# Neural-network predictions for known or invented materials

Formula; Functional; Remark; E_form [eV per atom]
amorphous Ni86B7W7 at 2.846 g/cm³; ML-r2SCAN+rVV10; a learned potential made the glass; 0.29
S-Sb-Se-As glass (34 at.% Sb, 9 at.% Se and 6 at.% As, balance S); ML-r2SCAN+rVV10; a learned potential made the glass; -0.17
amorphous P85La15 oxide; ML-r2SCAN+rVV10; a learned potential made the glass; -2.52
amorphous Si49Y27Al24 oxide; ML-r2SCAN+rVV10; a learned potential made the glass; -3.27
tin lead oxide glass (Sn0.58Pb0.42O1.58); ML-r2SCAN+rVV10; a learned potential made the glass; -1.61
non-crystalline Ba-Ni (27 at.% Ni, balance Ba); ML-DFT-r2SCAN; a learned potential made the glass; -0.03
hafnium titanium strontium oxide glass (Hf0.74Ti0.19Sr0.07O1.93); ML-r2SCAN+rVV10; a learned potential made the glass; -3.65
aluminum barium hafnium oxide glass (Al0.45Ba0.28Hf0.27O1.495); ML-r2SCAN+rVV10; a learned potential made the glass; -3.40
amorphous Al84Fe9B7 oxide; ML-r2SCAN+rVV10; a learned potential made the glass; -3.08
HfScON glass (31.8 at.% Hf, 2.8 at.% Sc, 60.9 at.% O and 4.6 at.% N); ML-r2SCAN+rVV10; a learned potential made the glass; -3.59
zirconium lanthanum hafnium oxide glass (Zr0.52La0.31Hf0.17O1.845); ML-r2SCAN+rVV10; a learned potential made the glass; -3.73
Se-Te-As-In glass (34 at.% Te, 14 at.% As and 10 at.% In, balance Se); ML-r2SCAN+rVV10; a learned potential made the glass; -0.09
amorphous Si48Mo42La10 oxide; ML-r2SCAN+rVV10; a learned potential made the glass; -2.73
Se-In glass (19 at.% In, balance Se); ML-r2SCAN+rVV10; a learned potential made the glass; -0.20
Se-S-Ga glass (40 at.% S and 19 at.% Ga, balance Se); ML-r2SCAN+rVV10; a learned potential made the glass; -0.21
aluminum hafnium zirconium oxide glass (Al0.56Hf0.23Zr0.21O1.72); ML-r2SCAN+rVV10; a learned potential made the glass; -3.45